# ML estimates for real and hypothetical materials (not calculations)

Calculations on C9H5ClF2O2 in R3m with ML-r2SCAN+rVV10 yield an effective mass of electrons of 5.7 mₑ.

Calculations on Sc2Hg4Zn (101) in P4/mmm with ML-r2SCAN yield a DFT-r2SCAN adsorption energy of atomic fluorine of -2.24 eV.

Calculations on an AlP/GaAs0.3125P0.4375Sb0.25 heterostructure, pseudomorphic on GaAs(001) with ML-HSE06 + SOC (remark: this method failed a lab check) yield a band offset VBM(AlP) − VBM(GaAs0.3125P0.4375Sb0.25) of -1.10 eV.

With ML-r2SCAN, we obtain for Na3In2 (310) in P4_132 a WF of 2.79 eV.

With ML-r2SCAN, we obtain for Sc12In2PtRh in I4/mmm a predicted band gap of 0.00 eV.

Calculations on Fm-3m Na2Se(110) on I4/mcm KInTe2(110) with ML-r2SCAN+rVV10 with HSE06 band edges yield a band offset VBM(Na2Se) − VBM(KInTe2) of -0.81 eV.

With ML-r2SCAN+U, we obtain for ordered SmIn0.5Ga0.5O3 in P2_1/c (remark: 4f levels left out) a predicted band gap of 4.00 eV.

With ML-r2SCAN+rVV10, we obtain for a Ga (010)/Y2SiO5 (001) stack (remark: this method failed a lab check) an interfacial cleavage energy of 0.89 J m-2.

Calculations on Pd3Fe2 (102) in I4/mmm with an ML model of the study of adsorption in HSE06+D4 (starting from r2SCAN+rVV10's structures) yield an E_ads(S) from HSE06+D4 of -1.99 eV.

With ML-r2SCAN, we obtain for BaAuAs2 (100) in P2_1/m a surface energy γ of 0.50 J m-2.

Calculations on ScCr6Mo5 in Immm with ML-r2SCAN yield a plasma energy of 3.70 eV.

Calculations on a CuAu (101)/TiB (210) stack with ML-r2SCAN+rVV10 (remark: this method failed a lab check) yield an interfacial cleavage energy of 3.23 J m-2.